A fitted model's guesses (not calculations)

Mg at the In position (Mg_In) in In2Ag2SeS3 [C2] was studied in an ML model of the study of a defect (r2SCAN, against HSE06's band edges) (remark: further charges may be stable), where its energy of formation of the defect with the Fermi energy at the gap centre, in the growth limit that favours it equals 0.69 eV.
copper magnesium aluminum oxide (CuMg30AlO32) [P4/mmm] was studied in ML-DFT-HSE06, where its high-frequency dielectric constant ε∞ equals 2.96.
a-W–Nb–O (20.5 at.% W, 5.1 at.% Nb and 74.4 at.% O) was studied in ML-DFT-r2SCAN (remark: a learned potential made the glass), where its static relative permittivity εr equals 13.2.
Sn7NiFe3Li14K7 [Fm-3m] was studied in ML-DFT-r2SCAN, where its formation energy equals -0.17 eV per atom.
Within ML-DFT-HSE06, the (105) face of aluminum monoxide (AlO) [I4/mmm] (from the bulk band edges) is found to have an ionization potential (IP) of 5.52 eV.
Within ML-DFT-r2SCAN, Tl2Cr2US6 [P1] (at 300 K) is found to have a lattice thermal conductivity κ_pure of isotopically pure material of 1.07 W/m-K.
CuTe(001) deposited on rhombohedral Ga2O3(0001) was studied in ML-r2SCAN+rVV10 with HSE06 band edges (remark: this method failed a lab check), where its ΦBn equals 2.38 eV.
The (10-11) face of Y4CN3 [R-3m] was studied in ML-RPBE, where its Ead of N using RPBE equals -0.95 eV.
Within ML-DFT-r2SCAN, a-Si–Al–O–N (33.4 at.% Si, 3.7 at.% Al, 44 at.% O and 18.9 at.% N) (remark: a learned potential made the glass) is found to have a static relative permittivity εr of 5.46.
Within ML-DFT-HSE06, the F self-interstitial (F_i) in Si4C4HF [P3m1] (remark: further charges may be stable) is found to have a charge-state transition level (0/+) referenced to the VBM of 0.63 eV.
The (001) face of Y3Sn2P3Ir11 [P4/mmm] was studied in ML-DFT-r2SCAN, where its r2SCAN-calculated hydrogen adsorption energy ΔE_H equals -0.57 eV.
Within ML-DFT-r2SCAN, the (001) face of intermetallic La3Cu2 [C2/m] is found to have a surface formation energy of 0.76 J/m².
a-Si–Al–O–N (25.9 at.% Si, 12.8 at.% Al, 41.7 at.% O and 19.6 at.% N) was studied in ML-r2SCAN with HSE06's shift (remark: a learned potential made the glass; this method failed a lab check), where its estimated Tauc gap equals 5.51 eV.
Within ML-DFT-HSE06, ZrCaP2O8 [C2/m] is found to have a high-frequency dielectric constant ε∞ of 2.86.
the In(101)/LaB6(111) interface was studied in ML-r2SCAN+rVV10 (remark: this method failed a lab check), where its interface separation energy equals 0.94 J/m².
the ML Bi2Te3/Zr(0001) interface was studied in ML-r2SCAN+rVV10 with HSE06 band edges (remark: this method failed a lab check), where its ΦBn equals -0.64 eV.
amorphous Hf54Zr22Sr17Al7 oxynitride with 6% N was studied in ML-DFT-r2SCAN (remark: a learned potential made the glass), where its static relative permittivity εr equals 18.2.
Within ML-DFT-r2SCAN, K2Mg2WSe4S2 [P-1] is found to have a high-frequency dielectric constant ε∞ of 4.85.
Within ML-HSE06 with spin–orbit coupling, the junction between GaAsP (P fraction 0.25) and SiGe (Ge fraction 0.78125) grown on Ge(110) (remark: this method failed a lab check) is found to have a VBM of GaAs0.75P0.25 relative to Si0.21875Ge0.78125 of -0.51 eV.
strontium phosphide (Sr3P2) [Ia-3] was studied in ML-r2SCAN and r2SCAN+rVV10, where its high-frequency dielectric constant ε∞ equals 5.45.
The (113) face of chromium vanadium oxide (Cr6V2O9) [P-1] was studied in ML-DFT-r2SCAN, where its ionization potential (IP) equals 3.21 eV.
intermetallic LaPtIn9 [P63/mmc] was studied in ML-DFT-r2SCAN, where its formation energy equals -0.33 eV per atom.
Within ML-DFT-r2SCAN, the (01-18) face of strontium calcium zirconium nitride (SrCaZr6N8) [R-3m] is found to have a work function φ of 1.82 eV.
a-Sn–Mg–O–N (27.8 at.% Sn, 9.8 at.% Mg, 56.1 at.% O and 6.2 at.% N) was studied in an ML model of a learned potential, where its mass density equals 4.54 g/cm3.